VNi3 on top of AlGaN2(0001) by ML-r²SCAN with HSE06 band edges (remark: this method failed a lab check) -> electron barrier 1.64 eV
tantalum digermanide on top of indium arsenide (110) by ML-r²SCAN with HSE06 band edges (remark: this method failed a lab check) -> electron barrier -0.46 eV
ZrOs on top of β-Ga2O3(100) by ML-r²SCAN with HSE06 band edges (remark: this method failed a lab check) -> electron barrier 0.10 eV
CaGe2 on AlP(110) by ML-r²SCAN with HSE06 band edges (remark: this method failed a lab check) -> electron barrier 0.67 eV
TaRh3 on top of N-terminated diamond(100) by ML-r²SCAN with HSE06 band edges (remark: this method failed a lab check) -> electron barrier 3.25 eV
ScPt3 on top of silicon(100), with interfacial P by ML-r²SCAN with HSE06 band edges (remark: this method failed a lab check) -> electron barrier 0.46 eV
LaGe on SiGe(110) by ML-r²SCAN with HSE06 band edges (remark: this method failed a lab check) -> electron barrier 0.70 eV
Ni2Ga3 on top of silicon(110), with interfacial B by ML-r²SCAN with HSE06 band edges (remark: this method failed a lab check) -> electron barrier 0.66 eV
RuGa on top of diamond(110) by ML-r²SCAN with HSE06 band edges (remark: this method failed a lab check) -> electron barrier 4.35 eV
dihafnium silicide on top of diamond(111) by ML-r²SCAN with HSE06 band edges (remark: this method failed a lab check) -> electron barrier 4.12 eV
lead on top of zinc oxide (10-10) by ML-r²SCAN with HSE06 band edges (remark: this method failed a lab check) -> electron barrier -0.01 eV
TiRu on Ge(111) by ML-r²SCAN with HSE06 band edges (remark: this method failed a lab check) -> electron barrier 0.50 eV
gold diantimonide on top of aluminum nitride (000-1) by ML-r²SCAN with HSE06 band edges (remark: this method failed a lab check) -> electron barrier 3.18 eV
YGe on top of gallium nitride (000-1) by ML-r²SCAN with HSE06 band edges (remark: this method failed a lab check) -> electron barrier 0.73 eV
TiZn3 on top of InGaP2(110) by ML-r²SCAN with HSE06 band edges (remark: this method failed a lab check) -> electron barrier 0.74 eV
pentavanadium trisilicide on top of gallium nitride (0001) by ML-r²SCAN with HSE06 band edges (remark: this method failed a lab check) -> electron barrier 0.76 eV
Nb6C5 on top of InAlP2(001) by ML-r²SCAN with HSE06 band edges (remark: this method failed a lab check) -> electron barrier 0.97 eV
niobium carbide on top of germanium(111) by ML-r²SCAN with HSE06 band edges (remark: this method failed a lab check) -> electron barrier 0.55 eV
VPt on top of silicon(100), with interfacial Sb by ML-r²SCAN with HSE06 band edges (remark: this method failed a lab check) -> electron barrier 0.53 eV
Nb3Ga on top of gallium phosphide (100) by ML-r²SCAN with HSE06 band edges (remark: this method failed a lab check) -> electron barrier 1.08 eV
dicobalt silicide on top of silicon(100), with interfacial Ti by ML-r²SCAN with HSE06 band edges (remark: this method failed a lab check) -> electron barrier 0.51 eV
MgEr on top of cadmium selenide (0001) by ML-r²SCAN with HSE06 band edges (remark: this method failed a lab check; 4f levels left out) -> electron barrier -0.56 eV
Pd2As on AlGaN2(10-10) by ML-r²SCAN with HSE06 band edges (remark: this method failed a lab check) -> electron barrier 2.23 eV
BaSi6 on Si(111) by ML-r²SCAN with HSE06 band edges (remark: this method failed a lab check) -> electron barrier 0.66 eV
HfGa2 on c-BN(110) by ML-r²SCAN with HSE06 band edges (remark: this method failed a lab check) -> electron barrier 2.98 eV
ScCo on GaN(10-10) by ML-r²SCAN with HSE06 band edges (remark: this method failed a lab check) -> electron barrier 0.64 eV
Ti5Sn3 on c-BN(110) by ML-r²SCAN with HSE06 band edges (remark: this method failed a lab check) -> electron barrier 3.08 eV
Pt2Ga3 on In2AsP(110) by ML-r²SCAN with HSE06 band edges (remark: this method failed a lab check) -> electron barrier 0.01 eV
erbium monosulfide on top of O-terminated diamond(100) by ML-r²SCAN with HSE06 band edges (remark: this method failed a lab check; 4f levels left out) -> electron barrier 4.02 eV
CoGa3 on N-terminated diamond(110) by ML-r²SCAN with HSE06 band edges (remark: this method failed a lab check) -> electron barrier 2.47 eV
manganese arsenide on top of c-BN(110) by ML-r²SCAN with HSE06 band edges (remark: this method failed a lab check) -> electron barrier 2.86 eV
NbAu2 on top of SiGe(110) by ML-r²SCAN with HSE06 band edges (remark: this method failed a lab check) -> electron barrier 0.71 eV